* ordered Mg0.8Hg0.2Se in Cmc2_1, #36: ML-r²SCAN+rVV10 tensile modulus 42.7 GPa
* Cu2 Hf1 Nb3 Ni9 Pd27 Zn6 in P1, #1: ML-r²SCAN tensile modulus 179 GPa